Machine-learning estimates, not calculations

P4/mmm MnIr(112) on R-3m AgScO2(01-12) by estimated r²SCAN+rVV10 (remark: this method failed a lab check: work of separation) => interface separation energy 1.8 J m⁻²
Au(110) on a trigonal La<sub>2</sub>O<sub>3</sub>(0001) substrate by estimated r²SCAN+rVV10 (remark: this method failed a lab check: work of separation) => interface separation energy 0.8 J m⁻²
NdCd(110) on a MgAu(110) substrate by estimated r²SCAN+rVV10 => interface separation energy 1.8 J m⁻²
cubic TaN(100) on a W<sub>2</sub>B(001) substrate by estimated r²SCAN+rVV10 => interface separation energy 4.2 J m⁻²
Sb<sub>2</sub>Te(0001) on a TaSb<sub>2</sub>(20-1) substrate by estimated r²SCAN+rVV10 => interface separation energy 0.5 J m⁻²
Nb<sub>4</sub>O<sub>5</sub>(100) on a MgSb<sub>2</sub>O<sub>6</sub>(001) substrate by estimated r²SCAN+rVV10 (remark: this method failed a lab check: work of separation) => interface separation energy 5.6 J m⁻²
Ru(0001)–WO<sub>2</sub>(111) interface by estimated r²SCAN+rVV10 (remark: this method has passed no lab check, and failed one on pairs that react) => work of interfacial separation per unit area 2.8 J m⁻²
P63/mmc Pt2Si3(10-10) on Cmcm LaRh(010) by estimated r²SCAN+rVV10 => interface separation energy 2.8 J m⁻²